Machine-learning estimates (not first-principles results).

1. Cd(0001) in contact with TiSi2(001) (C54 structure): ML-r2SCAN+rVV10 (remark: this method failed a lab check) interfacial work of separation 1.42 J/m²
2. Cd4 Hg1 S1 Se4 (space group Imm2): ML-DFT-r2SCAN effective mass of a hole (m*_h) 0.75 m_e
3. WMn2B4 (space group Immm), (103) surface: ML-DFT-r2SCAN surface energy γ 2.20 J/m²
4. a-S-Se-Ge-Si (26 at.% Se, 25 at.% Ge and 15 at.% Si, balance S): ML-r2SCAN+D3 (remark: a learned potential made the glass) ΔE_form -0.35 eV atom⁻¹
5. Cu3 La2 Rh1 Zn4 (space group P-4m2): ML-DFT-r2SCAN heat of formation -0.32 eV atom⁻¹
6. amorphous niobium titanium lanthanum oxide (Nb0.55Ti0.26La0.19O2.18): ML-r2SCAN+rVV10 (remark: a learned potential made the glass) per-atom formation energy -3.17 eV atom⁻¹
7. Cd(10-10)/monolayer Bi2Se3 contact: ML-r2SCAN+rVV10 rigid work of separation 0.45 J/m²
8. Co1 Ru3 Ta3 Y1 (space group P4_2/mmc): ML-DFT-r2SCAN incompressibility 198 GPa
9. Cu2 In2 Pa1 S4 (space group C2/m): ML-r2SCAN+rVV10 estimated E_g 0.04 eV
10. GaAsSb (Sb content 62.5%)/InAlP (In content 31.25%) heterostructure, (001) orientation, at the in-plane lattice constant of GaAs: ML-HSE06+SOC (remark: this method failed a lab check) CBO (In0.3125Al0.6875P relative to GaAs0.375Sb0.625) -0.21 eV
11. Ca9 N6 P1 Sc1 (space group Fm-3m), P self-interstitial (P_i), in the growth limit that most favours this defect: ML-r2SCAN with HSE06 band edges (remark: further charges may be stable) formation energy with the Fermi level at midgap 2.13 eV
12. Cu3 S4 V1 (space group P-43m), substitutional N impurity at the S site (N_S): ML-r2SCAN with HSE06 band edges (remark: further charges may be stable) (−/0) level relative to the valence band maximum 0.70 eV
13. Ca1 F5 Sb1 (space group C2/c): ML-r2SCAN+U effective mass of a hole (m*_h) 4.0 m_e
14. β-(In0.25Ga0.75)2O3/β-(Al0.375Ga0.625)2O3 heterostructure, (010) orientation, at the in-plane lattice constant of β-Al0.25In0.25Ga1.5O3: an ML model of a dielectric-dependent hybrid+SOC (remark: this method failed a lab check) CBO (β-Al0.75Ga1.25O3 relative to β-In0.5Ga1.5O3) 1.18 eV
15. Rb1 S1 Si1 Te2 Tl1 (space group P1): ML-r2SCAN+rVV10 heat of formation -0.68 eV atom⁻¹
16. VS4(11-1) with a ZrGeO4(112) overlayer: ML-r2SCAN+rVV10 (remark: this method failed a lab check) interfacial work of separation 0.56 J/m²